Approximate values from a learned model for materials that may not exist

Within ML-r²SCAN+D3, Se₀.₆₂Si₀.₃₂Ge₀.₀₆ glass (remark: a learned potential made the glass) is found to have an energy of formation per atom of -0.34 eV/atom.
As₀.₄₉Ge₀.₂₂Se₀.₂₂Te₀.₀₇ glass was studied in ML-r²SCAN+D3 (remark: a learned potential made the glass), where its energy of formation per atom equals 0.03 eV/atom.
Within ML-DFT-r2SCAN, silicon yttrium oxynitride glass (Si₀.₅₈Y₀.₄₂O₁.₁₁N₀.₄₅₃) (remark: a learned potential made the glass) is found to have an energy of formation per atom of -2.72 eV/atom.
Within ML-r²SCAN+D3, Se₀.₇₆Ge₀.₁₅As₀.₀₉ glass (remark: a learned potential made the glass) is found to have an energy of formation per atom of -0.07 eV/atom.